# Values estimated by a neural network for possibly hypothetical materials

[ML-r2SCAN] ZrZn5Ge3PtO12 [Fm-3m]: rate of change of the band gap with pressure = 21 meV/GPa
[ML-r2SCAN] ScBiO2Se [P3m1]: rate of change of the band gap with pressure = 12 meV/GPa